Estimates, from a fitted model

For each compound: ML-estimated Debye temperature [K]; ML-estimated thermal conductivity [W/(m K)]; ML-estimated bulk modulus [gigapascals]; ML-estimated formation enthalpy per atom [eV/atom]
Li0.88Nb3O0.6N3.4 | 460 14 230 -1.37
TaTe2Rh [Pmna] | 160 2.8 50 -0.49
AsAu0.6CaCu0.4 [P63/mmc] | 250 1.8 63 -0.84
CeAgPb intermetallic | 200 1.6 60 -0.47
Al3BaSr intermetallic | 290 13 40 -0.30
Nd2CoB10 (neodymium cobalt boride) | 740 20 190 -0.54
SrIn5 intermetallic | 170 18 39 -0.30
AlCoO2 (aluminum cobalt oxide) | 690 27 200 -2.40
Cr2Se2O7 | 430 3.5 76 -1.55
LaPSe | 290 1.8 72 -1.70
Pr2Rh3As4 | 280 6.3 110 -1.03
MgS0.1Pd1.15Sb | 270 23 90 -0.66
As2BeCaMn | 310 3.5 54 -0.76
YMo2Si2C | 450 15 170 -0.54
Sc2B6Au | 720 38 200 -0.74
Sr2Mn2CuP2S2 | 310 2.1 61 -1.19
Cs0.94K0.06Fe2Se3 (cesium potassium iron selenide) | 170 1.7 18 -0.75
Bi2SeO6 | 280 1.5 90 -1.11
PrZnPd | 200 12 77 -0.69
NdSi2Mo2C | 420 15 160 -0.51
Nb0.72Rh0.28B2 (niobium rhodium boride) [P6/mmm] | 700 33 260 -0.65
Sr0.985Ba0.007FeO2.91 (strontium barium iron oxide) | 500 5.7 140 -2.29
MoPd2Cl (molybdenum palladium chloride) [Cmcm] | 250 10 110 -0.39
ErHfB3 (erbium hafnium boride) | 560 39 190 -0.90